# Values estimated by a neural network for materials that may not exist (not first-principles results)

formula, space group, method, ρ(300 K) [μΩ-cm]
Ba24Hf3Fe12MoW4, I4/mmm, ML-PBEsol, 134
Y9Ti2Al9Co2, P1, ML-PBEsol, 148
Hf4SrO, Pnc2, ML-r²SCAN, 90
Ag1 Ni8 Sc3, R3m, ML-PBEsol, 25